- Li5BiMgSn5O16(010) slab (C2221, orthorhombic): an ML model of the study of adsorption in HSE06+D4 (starting from r2SCAN's structures) adsorption energy of O by HSE06+D4 2.94 eV